Estimates, from a fitted model

For each compound: ML-estimated Debye θ [K]; ML-estimated thermal conductivity [W/(m K)]; ML-estimated enthalpy of formation [eV/at.]
As4Au3Ru4Sr2Y 241, 8.6, -0.62
AsBr4Cl6NiO2S6 148, 0.92, -0.56
Mn0.22B0.78 1067, 32.0, -0.27
YGe2Ir2 266, 17.4, -0.80
AsLiPd2 219, 22.8, -0.59
BaLa4Ir 135, 0.61, -0.34
hexagonal AlGeS (space group P6/mmm) 293, 11.1, -0.81
rhombohedral Ba3NiO6Rh (space group R-3c) 292, 1.69, -2.19
Ce2B3Si5 457, 14.8, -0.57
PSiSn 288, 16.1, -0.15
As6EuGe2Ni2Zn2 265, 6.9, -0.42
Br6Na2O18Ti 274, 1.21, -0.52
monoclinic Ga5RbSe8 (space group C2/m) 206, 1.06, -0.89
Ag2Al3Ti6 415, 17.7, -0.27
Mg2.25Zn0.75Sb0.4975Bi1.4925Te0.01 184, 1.28, -0.33
GePdZr 383, 5.6, -0.94